{"formula": "SrPbTi₂O₆", "sg": "P321", "xc": "ML-r2SCANh", "remark": "without LO-TO splitting", "top optical phonon [cm-1]": 802}